Machine-learning estimates, not calculations

Pm-3n W(110) on I41/amd Mo2N(001) / ML-predicted r2SCAN+rVV10 / work of separation W$_{sep}$: 4.24 J/m2
P6/mmm BaAg5(11-21) on P2/c MgWO4(010) / ML-predicted r2SCAN+rVV10 (remark: this method failed a lab check: work of separation) / work of separation W$_{sep}$: 0.61 J/m2